These calculated values have been blurred a little, so none is exact

- AlAs (F-43m), +1 state of Br in interstitial configuration, zinc-blende: approximate HSE06 migration energy (in all three dimensions) 0.87 eV